Surrogate-model predictions:

CaSi3 on amorphous Al2O3
functional: ML-r2SCAN
remark: a learned potential made the glass
work of adhesion Wad for rigid separation: 1.69 J m-2

LuW on amorphous ZrO2
functional: ML-r2SCAN
remark: a learned potential made the glass
work of adhesion Wad for rigid separation: 4.16 J m-2